Output of a DFT surrogate

amorphous 48.1In2O3–29.6GeO2–22.2ZnO (mol%) / ML-r²SCAN+rVV10 (remark: a learned potential made the glass) / gravimetric density 6.26 g/cm3
amorphous Y61Bi39 oxide / ML-r²SCAN+rVV10 (remark: a learned potential made the glass) / gravimetric density 6.63 g/cm3
amorphous Fe69Zr12B19 alloy / ML-r²SCAN (remark: a learned potential made the glass) / gravimetric density 7.22 g/cm3
amorphous 90.6HfO2–4.2La2O3–5.2SiO2 (mol%) / ML-r²SCAN+rVV10 (remark: a learned potential made the glass) / gravimetric density 8.86 g/cm3
amorphous 52.8SrO–22.7La2O3–24.5SiO2 (mol%) / ML-r²SCAN+rVV10 (remark: a learned potential made the glass) / gravimetric density 4.93 g/cm3
amorphous 70.9P2O5–29.1TiO2 (mol%) / ML-r²SCAN+rVV10 (remark: a learned potential made the glass) / gravimetric density 2.77 g/cm3
amorphous Sn68Ga22W10 oxide / ML-r²SCAN+rVV10 (remark: a learned potential made the glass) / gravimetric density 6.39 g/cm3
amorphous 44.5In2O3–29.7SnO2–11.7Ga2O3–14.1ZnO (mol%) / ML-r²SCAN+rVV10 (remark: a learned potential made the glass) / gravimetric density 6.55 g/cm3
amorphous Fe63Zr20Si10Ga7 alloy / ML-r²SCAN (remark: a learned potential made the glass) / gravimetric density 7.10 g/cm3
amorphous 55.6HfO2–33.3TiO2–11.1Al2O3 (mol%) / ML-r²SCAN+rVV10 (remark: a learned potential made the glass) / gravimetric density 6.86 g/cm3
amorphous 58ZnO–29SnO2–13HfO2 (mol%) / ML-r²SCAN+rVV10 (remark: a learned potential made the glass) / gravimetric density 6.64 g/cm3
a-Ti59Ir29N9Te3 / ML-r²SCAN (remark: a learned potential made the glass) / gravimetric density 9.62 g/cm3
amorphous Mo65Nb19La8Zr8 oxide / ML-r²SCAN+rVV10 (remark: a learned potential made the glass) / gravimetric density 4.75 g/cm3
amorphous Sb13P4Te83 / ML-r²SCAN+rVV10 (remark: a learned potential made the glass) / gravimetric density 5.74 g/cm3
amorphous Si91Sr9 oxynitride with 59% N / ML-r²SCAN+rVV10 (remark: a learned potential made the glass) / gravimetric density 2.98 g/cm3
amorphous Co57Zr29B14 alloy / ML-r²SCAN (remark: a learned potential made the glass) / gravimetric density 7.71 g/cm3
a-Zr59Si41 / ML-r²SCAN (remark: a learned potential made the glass) / gravimetric density 5.63 g/cm3
a-Si0.61Ge0.39O1.405N0.396 / ML-r²SCAN+rVV10 (remark: a learned potential made the glass) / gravimetric density 3.10 g/cm3
a-Ga0.64B0.36O0.965N0.357 / ML-r²SCAN+rVV10 (remark: a learned potential made the glass) / gravimetric density 4.18 g/cm3
amorphous 73.4HfO2–19.6La2O3–7Sc2O3 (mol%) / ML-r²SCAN+rVV10 (remark: a learned potential made the glass) / gravimetric density 7.83 g/cm3
a-P11O89 / ML-r²SCAN+rVV10 (remark: a learned potential made the glass) / gravimetric density 3.11 g/cm3
amorphous Sb36As29Se35 / ML-r²SCAN+rVV10 (remark: a learned potential made the glass) / gravimetric density 5.31 g/cm3
a-Ni58B42 / ML-r²SCAN (remark: a learned potential made the glass) / gravimetric density 7.49 g/cm3
amorphous Co73B19Ga8 alloy / ML-r²SCAN (remark: a learned potential made the glass) / gravimetric density 8.36 g/cm3